Output of a DFT surrogate for real and hypothetical materials (not simulated directly).

[ML-r²SCAN] amorphous Al0.39Ti0.27Si0.24Ta0.1O1.855 (remark: a learned potential made the glass): E_form = -3.02 eV/atom
[ML-r²SCAN with HSE06 band edges] film of Ca2In on AlN(0001) (remark: this method failed a lab check): n-type SBH = 2.40 eV
[ML-r²SCAN+rVV10] amorphous Si0.72B0.22Li0.06O1.8 (remark: a learned potential made the glass): E_form = -2.87 eV/atom
[ML-r²SCAN+rVV10] amorphous Sr0.7Si0.3O1.3 (remark: a learned potential made the glass): modulus of elasticity = 60 GPa
[ML-r²SCAN+rVV10 with HSE06 band edges] YIr2(111)/rhombohedral InSe(0001) (remark: this method failed a lab check): n-type SBH = 0.57 eV
[ML-HSE06] Cu2Ni(NbO4)2 [Pbcm]: estimated energy gap = 3.12 eV
[ML-r²SCAN] FePdRhV [P4mm, #99]: estimated energy gap = 0.00 eV
[ML-r²SCAN on a learned potential's paths] HfTaN3 [R3c], Ta migration by the vacancy mechanism, charge: 3, path: the easiest: migration barrier = 3.21 eV